Surrogate-model predictions

aluminium arsenide, N incorporated on the As sublattice paired with Ge incorporated on the Al sublattice (NAs–GeAl) | estimated hybrid DFT (HSE06) | complex binding energy (Fermi energy at mid-gap, energy released on pairing) -0.15 eV
gallium monoarsenide, Nb incorporated on the Ga sublattice paired with an As-on-Ga antisite defect (NbGa–AsGa) | surrogate hybrid DFT (HSE06) | complex binding energy ((As(Ga)–Nb(Ga))¹⁺ formed from As(Ga)¹⁺ + Nb(Ga)⁰, energy released on pairing) 0.27 eV
β-Si3N4 in P63/m, Ti on Si's site next to interstitial C | surrogate hybrid DFT (HSE06) | complex binding energy ((Ti(Si)–C(i))²⁻ formed from Ti(Si)¹⁻ + C(i)¹⁻, energy released on pairing) 1.1 eV
low quartz (silicon(IV) oxide), Mg incorporated on the Si sublattice paired with Fe incorporated on the Si sublattice (MgSi–FeSi) | ML-estimated hybrid DFT (HSE06) | complex binding energy ((Fe(Si)–Mg(Si))⁰ formed from Fe(Si)⁰ + Mg(Si)⁰, energy released on pairing) 1.96 eV
anatase titanium(IV) oxide in I41/amd, K interstitial paired with a Be interstitial (K(i)–Be(i)) | estimated hybrid DFT (HSE06) | complex binding energy (neutral pair from neutral constituents, energy released on pairing) -0.13 eV
diamond (carbon), Cu interstitial paired with a substitutional Si impurity (Cu(i)–Si(C)) | ML-estimated hybrid DFT (HSE06) | complex binding energy ((Si(C)–Cu(i))¹⁻ formed from Si(C)⁰ + Cu(i)¹⁻, energy released on pairing) 0.58 eV
rhombohedral perovskite lanthanum aluminium oxide, Lu incorporated on the La sublattice paired with In incorporated on the La sublattice (LuLa–InLa) | ML-hybrid DFT (HSE06) | complex binding energy (Fermi energy at mid-gap, energy released on pairing) 0.04 eV
ceria (CeO2) in Fm-3m, Al on Ce's site next to a vacancy of Ce | ML-hybrid DFT (HSE06) | complex binding energy (neutral pair from neutral constituents, energy released on pairing) 1.15 eV
m-zirconium(IV) oxide, Li interstitial paired with F incorporated on the O sublattice (Li(i)–F(O)) | ML-estimated hybrid DFT (HSE06) | complex binding energy ((F(O)–Li(i))²⁺ formed from F(O)¹⁺ + Li(i)¹⁺, energy released on pairing) -0.15 eV
hexagonal germanium(IV) oxide, Y incorporated on the Ge sublattice paired with Mo incorporated on the Ge sublattice (YGe–MoGe) | surrogate hybrid DFT (HSE06) | complex binding energy (neutral pair from neutral constituents, energy released on pairing) 2.56 eV
indium gallium zinc oxide in P2/m, Si incorporated on the O sublattice paired with Mg incorporated on the Zn sublattice (SiO–MgZn), alloy with ordered site occupancy | surrogate hybrid DFT (HSE06) | complex binding energy (Fermi energy at mid-gap, energy released on pairing) -0.07 eV
hexagonal La2O3 in P-3m1, Nb on La's site next to interstitial Fe | estimated hybrid DFT (HSE06) | complex binding energy ((Nb(La)–Fe(i))³⁻ formed from Nb(La)²⁻ + Fe(i)¹⁻, energy released on pairing) 0.95 eV
CaF2 in Fm-3m, Cu on Ca's site next to interstitial H | estimated hybrid DFT (HSE06) | complex binding energy ((Cu(Ca)–H(i))²⁺ formed from Cu(Ca)¹⁺ + H(i)¹⁺, energy released on pairing) 0.33 eV
h-BN in P63/mmc, interstitial Fe next to interstitial Na | ML-predicted hybrid DFT (HSE06) | complex binding energy ((Fe(i)–Na(i))¹⁻ formed from Fe(i)⁰ + Na(i)¹⁻, energy released on pairing) 2.55 eV
tetragonal tin(II) oxide, missing O atom paired with Mo incorporated on the Sn sublattice (VO–MoSn) | ML-predicted hybrid DFT (HSE06) | complex binding energy (neutral pair from neutral constituents, energy released on pairing) 0.28 eV
2H-WSe2 in P63/mmc, C on W's site next to interstitial Cu | ML-predicted hybrid DFT (HSE06) | complex binding energy ((C(W)–Cu(i))¹⁻ formed from C(W)²⁻ + Cu(i)¹⁺, energy released on pairing) 1.43 eV
elemental silicon, substitutional Ru impurity paired with a substitutional Cu impurity (RuSi–CuSi) | ML-predicted hybrid DFT (HSE06) | complex binding energy (neutral pair from neutral constituents, energy released on pairing) 2.34 eV
monoclinic gallium sesquioxide, Li interstitial paired with Sr incorporated on the Ga sublattice (Li(i)–Sr(Ga)) | estimated hybrid DFT (HSE06) | complex binding energy ((Sr(Ga)–Li(i))⁰ formed from Sr(Ga)¹⁻ + Li(i)¹⁺, energy released on pairing) 0.6 eV
CuAu-I ordered InGaAs2 in P-4m2, La incorporated on the Ga sublattice paired with Hf incorporated on the Ga sublattice (LaGa–HfGa), alloy with ordered site occupancy | ML-hybrid DFT (HSE06) | complex binding energy (Fermi energy at mid-gap, energy released on pairing) 0.03 eV
aluminium nitride, Sb incorporated on the Al sublattice paired with Fe incorporated on the Al sublattice (SbAl–FeAl) | estimated hybrid DFT (HSE06) | complex binding energy ((Fe(Al)–Sb(Al))⁰ formed from Fe(Al)¹⁻ + Sb(Al)¹⁺, energy released on pairing) 0.92 eV
molybdenite (moly disulfide) in P63/mmc, W incorporated on the Mo sublattice paired with Ta incorporated on the Mo sublattice (WMo–TaMo) | ML-estimated hybrid DFT (HSE06) | complex binding energy (neutral pair from neutral constituents, energy released on pairing) -0.13 eV
ZnTe in F-43m, B on Zn's site next to W on Zn's site | estimated hybrid DFT (HSE06) | complex binding energy ((B(Zn)–W(Zn))⁰ formed from B(Zn)¹⁺ + W(Zn)¹⁻, energy released on pairing) 0.5 eV
m-hafnium(IV) oxide, W incorporated on the Hf sublattice paired with C incorporated on the Hf sublattice (WHf–CHf) | surrogate hybrid DFT (HSE06) | complex binding energy ((C(Hf)–W(Hf))¹⁺ formed from C(Hf)⁰ + W(Hf)¹⁺, energy released on pairing) 0.74 eV
sinoite (disilicon dinitride oxide), nitrogen divacancy (VN–VN) | ML-hybrid DFT (HSE06) | complex binding energy ((V(N)–V(N))¹⁻ formed from V(N)¹⁻ + V(N)⁰, energy released on pairing) 1.31 eV